KV(HPO3)2 (Cmc2_1), neutral vanadium vacancy defect (Va_V), V-rich limit by ML-r2SCAN+U => formation energy 7.1 eV